ML estimates for materials that may not exist (not first-principles results)

## trigonal Ti₂Nb₂CoPt(112̄0) surface [P3̄]
ML-DFT (r2SCAN) results
surface energy: 2.3 J m⁻²